Machine-learning estimates, not calculations

| Formula | Symmetry | Case | Theory | Remark | Result |
|---|---|---|---|---|---|
| 4H-SiC | P63mc | Re on Si's site next to Sc on Si's site | surrogate HSE06 hybrid DFT | shallow levels aren't counted | transition level above valence band (+2/+1) 0.53 eV |
| o-hafnium(IV) oxide | Pca2₁ | beryllium–nitrogen complex (BeHf–NO) | ML-predicted HSE06 hybrid DFT | shallow levels aren't counted | transition level above valence band (-1/-2) 2.73 eV |
| tetragonal rutile tin(IV) oxide | - | complex formed by a molybdenum-on-tin substitution and interstitial vanadium | ML-estimated HSE06 hybrid DFT | shallow levels aren't counted | transition level above valence band (+5/+3) 1.15 eV |
| α-quartz SiO2 | P3221 | Br on O's site next to F on O's site | estimated HSE06 hybrid DFT | shallow levels aren't counted | transition level above valence band (0/-2) 6.86 eV |
| sapphire (aluminum(III) oxide) | - | hafnium–copper complex (Hf(Al)–Cuᵢ) | ML-HSE06 hybrid DFT | shallow levels aren't counted | transition level above valence band (0/-1) 7.28 eV |
| beta-gallium sesquioxide | C2/m | beryllium–bromine complex (BeGa–BrO) | surrogate HSE06 hybrid DFT | shallow levels aren't counted | transition level above valence band (+1/0) 0.71 eV |
| indium gallium zinc oxide | P2/m | tungsten–yttrium complex (WZn–YGa), an ordered alloy | surrogate HSE06 hybrid DFT | shallow levels aren't counted | transition level above valence band (+2/+1) 2.7 eV |
| elemental silicon | - | fluorine–chromium complex (F(Si)–Crᵢ) | ML-HSE06 hybrid DFT | shallow levels aren't counted | transition level above valence band (0/-1) 1.1 eV |